Estimated by a model fitted to DFT

surrogate DFT-HSE06 run on 4H-SiC (space group P63mc, no. 186), Mg_Si–Sc_C pair (remark: shallow levels aren't counted) finished: transition level above valence band (+3/+2) = 0.04 eV
ML-DFT-HSE06 run on monoclinic HfO2 (space group P21/c), Li on Hf's site next to Mo on Hf's site finished: binding energy (positive if they attract) (between neutral defects) = 4.02 eV